crystal, symmetry, theory, hole eff. mass [m_e]
C12H16N4La, C2/c, ML-r2SCAN+rVV10, 7.4
La2Nb3O8Te2, Pnnm, ML-r2SCAN meta-GGA, 5.3
K3Rb3MgBr8, R-3m, ML-r2SCAN+rVV10, 7.6
NaAgCdBr4, Imma, ML-r2SCAN+rVV10, 2.14
AgCoPO4, Pnma, ML-r2SCAN+U, 4.2
CaMgTaN3, P4/m, ML-r2SCAN meta-GGA, 1.22
LaMo2SbO9, C2/c, ML-r2SCAN meta-GGA, 12.9
Fe3(TeO3)4S, P63mc, ML-r2SCAN meta-GGA, 8.4